Machine-learning estimates, not calculations

formula	space group	system	theory	association energy (neutral defects, > 0 is attractive) [eV]
monoclinic HfO2	#14	Cu interstitial defect paired with a Na interstitial defect (Cu_i–Na_i)	ML-estimated hybrid DFT (HSE06)	1.43